Machine-learning estimates, not calculations

α-quartz GeO2 [P3121], N on O's site next to Sc on Ge's site
functional: surrogate HSE06 hybrid DFT
remark: shallow levels aren't counted
transition level below conduction band (+2/+1): 4.09 eV

alpha-aluminum oxide, defect pair of a boron-on-aluminum substitution and a zinc-on-aluminum substitution
functional: ML-predicted HSE06 hybrid DFT
remark: shallow levels aren't counted
transition level below conduction band (+2/+1): 7.84 eV

4H-SiC [P63mc], B on C's site next to interstitial vanadium (V, which isn't a vacancy)
functional: ML-HSE06 hybrid DFT
remark: shallow levels aren't counted
transition level below conduction band (+1/0): 1.03 eV

zincblende SiGe, defect pair of fluorine at an interstitial site and oxygen at an interstitial site, compositionally ordered alloy
functional: ML-HSE06 hybrid DFT
remark: shallow levels aren't counted
transition level below conduction band (+1/-1): 0.71 eV

alpha-quartz SiO2 [P3221], vacancy of Si next to interstitial Cr
functional: surrogate HSE06 hybrid DFT
remark: shallow levels aren't counted
transition level below conduction band (-3/-4): 0.19 eV

rhombohedral LAO, defect pair of a magnesium-on-aluminum substitution and iron at an interstitial site
functional: estimated HSE06 hybrid DFT
remark: shallow levels aren't counted
transition level below conduction band (+1/0): 2.93 eV

wurtzite AlN [P63mc], W on Al's site next to a vacancy of Al
functional: ML-predicted HSE06 hybrid DFT
remark: shallow levels aren't counted
transition level below conduction band (-1/-2): 1.83 eV

β-Ga2O3 [C2/m], C on Ga's site next to Mn on Ga's site
functional: surrogate HSE06 hybrid DFT
remark: shallow levels aren't counted
transition level below conduction band (+3/+2): 3.5 eV

bixbyite In2O3 [Ia-3], vacancy of O next to interstitial In
functional: ML-HSE06 hybrid DFT
remark: shallow levels aren't counted
transition level below conduction band (+2/+1): 0.49 eV

monoclinic hafnia [P21/c, no. 14], defect pair of a fluorine-on-oxygen substitution and iron at an interstitial site
functional: estimated HSE06 hybrid DFT
remark: shallow levels aren't counted
transition level below conduction band (+1/-1): 0.64 eV

diamond cubic silicon [Fd-3m, no. 227], defect pair of substitutional bismuth and sodium at an interstitial site
functional: ML-estimated HSE06 hybrid DFT
remark: shallow levels aren't counted
transition level below conduction band (+1/0): 0.19 eV

wurtzite gallium(III) nitride, defect pair of a germanium-on-gallium substitution and beryllium at an interstitial site
functional: ML-estimated HSE06 hybrid DFT
remark: shallow levels aren't counted
transition level below conduction band (+3/+1): 0.52 eV